Estimates, from a fitted model

Columns: ML-estimated bulk modulus B [gigapascals]; ML-estimated shear modulus [GPa]; ML-estimated enthalpy of formation [eV atom⁻¹]; ML-estimated volume per atom [Å³]
FeS0.96Se0.04: 64, 34, -0.52, 15.8
Nb4Gd2S3C3: 166, 90, -1.2, 15.2
Ag0.26Te0.74 (Pm-3m): 50, 19, -0.02, 28
YHfSn (Pnma): 79, 41, -0.64, 25
Mg2P0.8V1.2O7: 92, 52, -2.8, 11.7
Se0.7In0.3: 24.4, 13, -0.45, 27
Sc2H3F9: 21.3, 16, -3.1, 13.8
CuMo3O10: 42.8, 26, -1.8, 13.9
Y12Co5Bi: 54, 23, -0.30, 25
NbI4.9Y0.1: 12.3, 7.4, -0.53, 38
Bi1.95Sb0.05O1.75Se1.19: 73, 30, -0.9, 19.9
Ni5Si4: 182, 80, -0.48, 11.7
HoOs4Sr12: 24.5, 11, 0.00, 38
SbCu (P4_2/ncm): 70, 27, -0.02, 19.6
Dy2Zr2O7: 169, 90, -3.8, 13.1
CsAlGeO4: 46.1, 27, -2.6, 17.2